As4Ba2Bi2Sr in P1, No. 1 was studied in ML-r2SCAN+rVV10 shifted to the HSE06 gap, where its direct optical absorption coefficient α at λ = 589 nm equals 31 per μm. Cr2GeMn3O24P6 in P1, No. 1 was studied in ML-r2SCAN+U, where its C33 equals 218 GPa. Al3MnSc5W in Pmmm, No. 47 was studied in ML-r2SCAN meta-GGA, where its magnetic moment equals 0.00 μB/atom. GaMo4S4Se4 in F-43m, No. 216 was studied in ML-HSE06 hybrid DFT, where its sub-gap reflectivity R equals 0.26. Al5CrIr in P4/mmm, No. 123 was studied in ML-r2SCAN meta-GGA, where its hyperbolic bandwidth equals 0.00 eV. O6Pb2PtY in P6_3/m, No. 176 was studied in ML-r2SCAN meta-GGA, where its volume-normalised absorption cross-section of a small spherical particle in water over 700–1350 nm equals 4.3 μm²/μm³. Within ML-r2SCAN meta-GGA, BeHO5SiY in P2_1/c, No. 14 is found to have a max. phononic bandgap width of 2500 cm^-1. Within ML-r2SCAN+rVV10, Cl22Hg2Rb6Sn3 in Cmmm, No. 65 is found to have a valence band DOS mass of 5 mₑ.